Estimates for ideal, clean interfaces

AgMg (110) bonded to NaCl (001) was studied in ML-estimated r²SCAN+rVV10 (remark: this method failed a lab check: a work of adhesion's change between two substrates), where its work of separation equals 0.32 J/m².
Within ML-estimated r²SCAN+rVV10, P63/mmc WS2(0001) on I41/amd SrCu2O2(101) is found to have a work of separation of 0.49 J/m².
Within ML-estimated r²SCAN+rVV10, Cmcm NbB (010) on a C2/c Ta6S (100) substrate is found to have a work of separation of 4.1 J/m².
Within ML-estimated r²SCAN+rVV10, P63/mmc PtSn(10-10) on Pm-3n Nb3Au(100) is found to have a work of separation of 3.18 J/m².
C2/m Hf2Te (001) on a Fd-3m LuRh2 (110) substrate was studied in ML-estimated r²SCAN+rVV10, where its work of separation equals 2.38 J/m².
Fm-3m ScB12 (111) on a Fd-3m HfMo2 (111) substrate was studied in ML-estimated r²SCAN+rVV10, where its work of separation equals 7.94 J/m².
Within ML-estimated r²SCAN+rVV10, P2_1/c LaTaO4 (100) on a F-43m AlAs (110) substrate is found to have a work of separation of 1.27 J/m².
P4/mmm K2PtCl4 (001) on an Ibam Ba2ZnSb2 (010) substrate was studied in ML-estimated r²SCAN+rVV10, where its work of separation equals 0.42 J/m².
Fm-3m HfN (100) on a P4_2/mnm MoO2 (001) substrate was studied in ML-estimated r²SCAN+rVV10, where its work of separation equals 3.01 J/m².
Within ML-estimated r²SCAN+rVV10, I-4 BPO4(100) on Pnnm CaBr2(010) is found to have a work of separation of 0.68 J/m².
P-1 Te3SeO8 (001) on a C2/m ZnV2O6 (10-1) substrate was studied in ML-estimated r²SCAN+rVV10, where its work of separation equals 0.38 J/m².
Within ML-estimated r²SCAN+rVV10, Fm-3m PtSn2 (110) on an I4/mmm SrGa4 (112) substrate is found to have a work of separation of 1.22 J/m².
Within ML-estimated r²SCAN+rVV10, Pbcn V2C (110) on a P6_3/mmc Hf (10-10) substrate is found to have a work of separation of 4.67 J/m².
I4/mmm Sr4As2O (001) on an I4/mmm Ca4P2O (001) substrate was studied in ML-estimated r²SCAN+rVV10, where its work of separation equals 0.8 J/m².
Within ML-estimated r²SCAN+rVV10, P6/mmm CoSn (10-10) on a P-3m1 PtS2 (0001) substrate (remark: this method failed a lab check: work of separation) is found to have a work of separation of 1.27 J/m².
Pm-3m LaMg(100) on I4/mmm Sr2ZnN2(001) was studied in ML-estimated r²SCAN+rVV10 (remark: this method failed a lab check: work of separation), where its work of separation equals 1.93 J/m².